# Machine-learning estimates (not simulated directly)

1. Sr0.5Ca0.5TiO3/PbZrO3 on KTaO3(001): an ML model of a dielectric-dependent hybrid+SOC (remark: this method failed a lab check) hole barrier from the first layer into the second -0.6 eV
2. film of lithium on aluminum nitride (10-10): ML-r2SCAN with HSE06 band edges (remark: this method failed a lab check) electron barrier 2.5 eV
3. ruthenium (0001)/strontium nitride iodide (10-14), lattice match 2: ML-r2SCAN+rVV10 (remark: this method failed a lab check) work of separation 1.3 J/m²
4. Sc6TeSe5 [C2/m]: ML-r²SCAN shear modulus 40 GPa
5. Ti2Nb2Rh [I4/mmm], (101) surface: ML-RPBE adsorption energy of H by RPBE -0.8 eV
6. Zr2Pd on AlN(10-10): ML-r2SCAN with HSE06 band edges (remark: this method failed a lab check) electron barrier 2.5 eV
7. MgGeO3 [R-3], Cl_O, in the growth limit that most favours this defect: ML-r2SCAN with HSE06 band edges (remark: further charges may be stable) formation energy with Fermi level in mid gap 2.5 eV
8. Cr2GeBiRh3O11 [Pbam]: ML-r2SCAN+U electron effective mass 1.4 electron masses
9. ordered Si0.75Ge0.25O2 [P-43m], V_Si, in the growth limit that most favours this defect: ML-r2SCAN with HSE06 band edges (remark: further charges may be stable) formation energy with Fermi level in mid gap 6.8 eV
10. CaGe3Br8 [R-3m]: ML-HSE estimated band gap 3.2 eV
11. Sr3Al4Cu4 [Immm], neutral Sr vacancy, Sr-rich: ML-r²SCAN formation energy 2.4 eV
12. ZrMo2O7 (203) [P1]: ML-r2SCAN+rVV10 surface energy 1.0 J/m²
13. Ag2HgSnTe3S [Cm], interstitial H: ML-HSE (remark: further charges may be stable) transition level above valence band (+1/0) 0.5 eV
14. BiGeNbO6 [Pna2_1], temperature: 300: ML-r²SCAN mean lattice thermal conductivity with one isotope of each element at 300 K by the Boltzmann equation in r2SCAN 2.6 W/(m K)
15. BaTb2S4 [Pnma], Zr on Tb's site: ML-r2SCAN+rVV10 with HSE06 band edges (remark: further charges may be stable; 4f levels left out) transition level above valence band (+1/0) 2.2 eV
16. Sb6Se74Si20 glass: ML-r2SCAN+D3 (remark: a learned potential made the glass) formation energy -0.2 eV/atom